Machine-learning estimates, not calculations

{"formula": "interface between Pt(001) and NaTaO₃(010)", "xc": "surrogate r2SCAN+rVV10", "remark": "this method failed a lab check: a work of adhesion's change between two substrates", "interfacial cleavage energy [J/m2]": 1}
{"formula": "ThIr₅(0001)/YH₂(110) interface", "xc": "surrogate r2SCAN+rVV10", "work of separation (WoS) [J/m2]": 3.4}
{"formula": "SrTl(111)/BiOI(001) interface", "xc": "surrogate r2SCAN+rVV10", "remark": "this method failed a lab check: work of separation", "work of separation (WoS) [J/m2]": 0.7}
{"formula": "TiSb₂(101)/Bi₂SiO₅(100) interface", "xc": "surrogate r2SCAN+rVV10", "remark": "this method failed a lab check: work of separation", "work of separation (WoS) [J/m2]": 1.7}
{"formula": "V₃B₂(100)/rhombohedral BaTiO₃(112̄0) interface", "xc": "surrogate r2SCAN+rVV10", "remark": "this method failed a lab check: work of separation", "work of separation (WoS) [J/m2]": 3}
{"formula": "SrSb₂O₆(101̄2)/SrWO₄(001) interface", "xc": "surrogate r2SCAN+rVV10", "work of separation (WoS) [J/m2]": 1.1}
{"formula": "Sb₂Te₃(0001)/Ba₄As₂O(110) interface", "xc": "surrogate r2SCAN+rVV10", "work of separation (WoS) [J/m2]": 0.4}
{"formula": "R-3m Bi3Se4(0001) on Fm-3m LiBr(110)", "xc": "surrogate r2SCAN+rVV10", "remark": "this method failed a lab check: work of separation", "work of separation (WoS) [J/m2]": 0.2}
{"formula": "P6/mmm NbAu2(10-10) on P63/mmc Sr(10-10)", "xc": "surrogate r2SCAN+rVV10", "work of separation (WoS) [J/m2]": 2.7}
{"formula": "interface between Nb(110) and TaB(101)", "xc": "surrogate r2SCAN+rVV10", "remark": "this method has passed no lab check, and failed one on pairs that react", "interfacial cleavage energy [J/m2]": 4.6}
{"formula": "VNi₃(112)/PbCl₂(001) interface", "xc": "surrogate r2SCAN+rVV10", "remark": "this method failed a lab check: work of separation", "work of separation (WoS) [J/m2]": 1.2}
{"formula": "As(0001)/WP₂(010) interface", "xc": "surrogate r2SCAN+rVV10", "work of separation (WoS) [J/m2]": 0.4}